Machine-learning estimates, not calculations

Fdd2 Y3Ge5(001)/Fm-3m Rh(100) was studied in ML-estimated r2SCAN+rVV10, where its work of separation equals 4.21 J/m².